In place of calculations or measurements, all entries below give a machine-learned model's estimate of what the named method would yield. Some random noise has been added.

The entry for the Mn_i defect at the interface that SiGe (001) forms with Ca (fcc) (remark: an idealized interface) records the estimated DFT (r2SCAN) interfacial segregation energy (energy at the preferred interface site, taking the semiconductor interior as zero) as -1.1 eV.
We consider the Co (0001)/VB (111) boundary decorated with H at a dose of 4.3e14 cm^-2 (remark: this method has passed no lab check, and failed one on pairs that react), for which the estimated r²SCAN+rVV10 film-substrate work of separation (including relaxation, with the impurity remaining on the surface where it is more stable) is about 4.2 J m-2.
If you need the E_b (neutral defects, positive = bound) for Na on Ga's site next to interstitial Li in β-Ga2O3 (C2/m), estimated hybrid DFT (HSE06) gives 4.4 eV.
Estimated DFT (r2SCAN) predicts the segregation energy (energy change on moving the dopant from inside the semiconductor to its most stable interface site) for one Ru atom in an interstitial position located at the Ge (001)/Y3Si5 boundary (remark: an idealized interface) to be -3.7 eV.
Modelling a defect pair of a Sr-on-Si substitution and an interstitial Pt atom in zinc-blende Si0.5Ge0.5 (F-43m, an ordered alloy) with estimated hybrid DFT (HSE06), one finds that the E_bind for neutral pair from neutral constituents (isolated defects minus complex) is about 2.46 eV.
According to estimated hybrid DFT (HSE06), the full dissociation energy (cost of separating the cluster into a vacancy and individual dopants, all neutral) for a monovacancy with two Sb and two N substituted in its first shell in diamond cubic Si equals 8.20 eV.
The estimated DFT (r2SCAN) result for the segregation energy of interstitial Pd at the interface between Ba (bcc) and Si (001) (remark: an idealized interface) is about -2.3 eV.
Estimated hybrid DFT (HSE06) predicts the binding energy (positive if they attract) (between neutral defects) for a pair made of F at an interstitial site and S at an interstitial site (F(i)–S(i)) in diamond-cubic Ge to be 1.0 eV.
This section concerns a Ru–Cr defect pair (Ru_Ge–Cr_i) in zinc-blende SiGe (chemically ordered alloy), whose pairing energy for neutral pair from neutral constituents (positive if bound) in estimated hybrid DFT (HSE06) is 1.7 eV.
In the estimated hybrid DFT (HSE06) description of interstitial Ti next to interstitial Ti in cubic Y2O3 (Ia-3), the binding energy Eb (positive = bound) for neutral defects is about 0.2 eV.
Question: For the C-on-Se substitution next to substitutional C on the Se site in 1L-MoSe2, what is the pairing energy (isolated neutral defects minus neutral pair, positive if bound) in estimated hybrid DFT (HSE06)? Answer: about 0.7 eV.
Method: estimated DFT (r2SCAN); property: interface segregation energy (referenced to the dopant inside the semiconductor, negative if the best interface site attracts it); structure: the LuSi/SiGe (001) interface with N substituting for Si (remark: an idealized interface); value: -1.4 eV.
With estimated hybrid DFT (HSE06), the binding energy E_b (energy released on pairing) for neutral pair from neutral constituents for the Al_i–Ag_Ge pair in zinc-blende Si0.5Ge0.5 (ordered alloy) is 2.64 eV.
For a vacancy of O next to P on O's site in hexagonal La2O3 (P-3m1), the binding energy (positive if they attract) (between neutral defects) expected from estimated hybrid DFT (HSE06) is 3.6 eV.
What does estimated hybrid DFT (HSE06) give for the binding energy of the complex (positive if bound) for neutral pair from neutral constituents of a nearest-neighbor Y_Sc–Co_Sc pair in cubic scandium sesquioxide? 0.11 eV.
Estimated r²SCAN+rVV10 predicts the relaxed work of separation (cost per unit area of detaching the film, with the impurity on the more favourable face) for a film of Ag (111) on Ni2Si (210) with a sheet density of 1.2e15 F atoms per cm² at the interface (remark: this method has passed no lab check, and failed one on pairs that react) to be about 0.63 J m-2.
With estimated hybrid DFT (HSE06), the interstitial-to-cluster binding energy for an extra Na atom between lattice sites trapped by a vacancy whose nearest neighbours include four Be in Si (remark: all defects neutral) is 2.98 eV.
